Neural-network predictions for materials that may not exist (not simulated directly):

With ML-r²SCAN+rVV10 with HSE06 band edges, we obtain for cubic Ti3AlN(111)/cubic Ge(100) (remark: this method failed a lab check) an electron barrier of 0.62 eV.